Surrogate-model predictions

Crystal; Space group; Case; Theory; Remark; Result
wurtzite AlN; -; La_Al substitution next to Zn in place of one Al atom; ML-predicted HSE06; shallow levels aren't counted; +1/0 level, VBM-referenced 0.49 eV
monoclinic HfO2; -; first-neighbour pair formed by the C-on-O substitution and Br at a site normally held by O; ML-estimated HSE06; shallow levels aren't counted; transition level above valence band (+5/+3) 2.49 eV
2H-MoS2; P63/mmc; nearest-neighbour pair of the La_Mo substitutional defect and the Se_S substitutional defect; ML-predicted HSE06; shallow levels aren't counted; transition level above valence band (+1/0) 0.12 eV
4H-SiC; -; nearest-neighbor pair of interstitial O and Ca at a Si site; ML-estimated HSE06; shallow levels aren't counted; position of the +1/0 level above the VBM 0.36 eV
α-Al2O3; -; Co atom at an interstitial site paired with a Cu atom at an interstitial site; ML-predicted HSE06; shallow levels aren't counted; ε(+5/+4) referenced to the valence band edge 0.38 eV
monoclinic ZrO2; -; Cl_O-Lu_Zr complex; ML-HSE06; shallow levels aren't counted; transition level above valence band (0/-1) 4.94 eV
wurtzite GaN; -; Cl interstitial next to a N_i interstitial; estimated HSE06; shallow levels aren't counted; energy of the +2/+1 transition above the valence band top 1.14 eV
beta-Si3N4; P63/m; Zn substituting for Si and S occupying one N site side by side; surrogate HSE06; shallow levels aren't counted; thermodynamic 0/-1 level above the valence band 0.91 eV
diamond cubic Si; Fd-3m; In on Si's site next to interstitial vanadium (V, which isn't a vacancy); ML-predicted HSE06; shallow levels aren't counted; transition level above valence band (+1/0) 0.85 eV
HfZrO4; Pc; Mg substituting for Hf in the first coordination shell of one In atom in place of a host Zr atom, an ordered alloy; ML-predicted HSE06; shallow levels aren't counted; ε(+1/0) referenced to the valence band edge 0.71 eV
h-BN; -; nearest-neighbour pair of one N atom in place of a host B atom and one Fe atom in place of a host B atom; ML-estimated HSE06; shallow levels aren't counted; +2/+1 level, VBM-referenced 0.04 eV
α-quartz SiO2; -; single Li atom replacing Si with the Cu_Si substitutional defect as its nearest neighbour; ML-estimated HSE06; shallow levels aren't counted; ε(-1/-2) referenced to the valence band edge 3.23 eV
MgO; Fm-3m; substitutional Nb on the Mg site and Se at a site normally held by O on neighbouring sites; ML-HSE06; shallow levels aren't counted; transition level above valence band (+2/+1) 3.64 eV
zinc-blende GaAs; F-43m; one Co atom in an interstitial position directly beside substitutional N on the As site; ML-predicted HSE06; shallow levels aren't counted; +1/-1 level relative to the VBM 1.31 eV
β-Ga2O3; -; first-neighbour pair formed by Mn occupying one Ga site and S at a site normally held by O; ML-HSE06; shallow levels aren't counted; ε(+4/+3) referenced to the valence band edge 1.19 eV
bixbyite In2O3; Ia-3; P_O-H_i complex; ML-estimated HSE06; shallow levels aren't counted; location of ε(+2/0) above the valence band edge 1.67 eV